We used a machine-learned model to estimate what the named method would give for every value below; these are not calculations or measurements. Some random noise has been added.

Entry for the Bi(0001)/Pd₂Si(0001) junction incorporating 11.8 atoms of boron per square nanometre (remark: this method has passed no lab check, and failed one on pairs that react): ML-estimated r2SCAN+rVV10 work of separation (relaxed, with the impurity staying on whichever surface gives the lower energy) = 0.70 J m⁻².
The work of separation (relaxed, with the impurity staying on whichever surface gives the lower energy) for Ag(001) bonded to quartz-structured SiO₂(0001) with sulfur at a coverage of 2/3 ML in between (remark: not checked against measurements), according to ML-estimated r²SCAN, is 0.07 J m⁻².
With ML-estimated r²SCAN, the relaxed work of adhesion for an overlayer of Ta(110) on AlF₃(101̄0) with boron at 11.7 atoms per nm² at the buried interface (remark: not checked against measurements) is 0.6 J m⁻².
Using ML-estimated r2SCAN+rVV10, we find that the work of adhesion (energy per area to part the interface into relaxed surfaces, leaving the impurity where the energy is lower) for the Cu(111)/RuO₂(110) stack with 8.9 atoms of nitrogen per square nanometre between the layers (remark: this method has passed no lab check, and failed one on pairs that react) is about 1.1 J m⁻².
The value we adopt for the ML-estimated r²SCAN relaxed work of separation of a film of Sn(100) on β-gallia-structured Ga₂O₃(100) with 5.7 atoms of nitrogen per square nanometre at the interface (remark: not checked against measurements) is 0.18 J m⁻².
Evaluating the relaxed separation work for an overlayer of TiN(001) on Ti-terminated TiB₂(0001) with 6.3 atoms/nm² of chlorine at the buried interface (remark: not checked against measurements) with ML-estimated r²SCAN gives 0.09 J m⁻².
The entry for Ag(001) on SnO₂(101) with nitrogen at a coverage of 0.80 ML trapped beneath the film (remark: not checked against measurements) records the ML-estimated r²SCAN relaxed work of separation (cost per unit area of detaching the film, with the impurity on the more favourable face) as 0.0 J m⁻².
In ML-estimated r²SCAN, the relaxed work of separation associated with Pt(111)/rutile-structured TiO₂(110) with phosphorus impurities at 7.8e14 cm⁻² between film and substrate (remark: not checked against measurements) is 0.8 J m⁻².
Property: relaxed work of separation (impurity left on the energetically preferred surface); system: a layer of Mo(110) on a substrate of NaCl(110) with 4.6e14 phosphorus atoms per square centimetre sandwiched between them (remark: this method failed a lab check: a work of adhesion's change between two substrates); ML-estimated r2SCAN+rVV10 value: 0.59 J m⁻².
The ML-estimated r2SCAN+rVV10 value of the relaxed work of separation (impurity left on the energetically preferred surface) for an interface holding boron at a coverage of 0.40 ML between Au(001) and MgO(001) (remark: this method failed a lab check: a work of adhesion's change between two substrates) is 1.05 J m⁻².
The relaxed interfacial work of separation for Ni(001) on RuO₂(100) with 9.0e14 atoms/cm² of manganese trapped beneath the film (remark: not checked against measurements), according to ML-estimated r²SCAN, is about 2.8 J m⁻².
Within ML-estimated r²SCAN, the impurity-modified work of separation for the Os(0001)/B-terminated TiB₂(0001) stack with a sheet density of 1.1e15 oxygen atoms per cm² between the layers (remark: not checked against measurements) comes to 0.7 J m⁻².
The ML-estimated r²SCAN functional places the relaxed film-substrate work of separation for Mo(110) on LaOCl(001) with oxygen at a coverage of 0.17 ML where the two meet (remark: not checked against measurements) at about 0.4 J m⁻².
Using ML-estimated r2SCAN+rVV10, we find that the interfacial work of separation for an overlayer of Sn(100) on HfGeO₄(001) with sulfur at 0.40 monolayer coverage at the buried interface (remark: this method failed a lab check: a work of adhesion's change between two substrates) is 0.5 J m⁻².
If you need the relaxed work of separation (impurity left on the energetically preferred surface) for Ta(110) on tetragonal zirconia-structured HfO₂(101) with carbon at a dose of 4.5e14 cm^-2 between them (remark: this method failed a lab check: a work of adhesion's change between two substrates), ML-estimated r2SCAN+rVV10 gives about 2.0 J m⁻².
System: a film of Ta(110) on Ti₅Si₃(101̄0) with sulfur at 0.40 monolayer coverage at the interface (remark: this method has passed no lab check, and failed one on pairs that react); functional: ML-estimated r2SCAN+rVV10; relaxed separation work (lower of the values for leaving the impurity on the film or on the substrate): about 2.3 J m⁻².
Q: What is the ML-estimated r2SCAN+rVV10 relaxed separation work (lower of the values for leaving the impurity on the film or on the substrate) for Sr(111) on N-terminated Ta₂N(1̄21̄1) with 9.8e14 atoms/cm² of sulfur where the two meet (remark: this method has passed no lab check, and failed one on pairs that react)? A: 0.8 J m⁻².
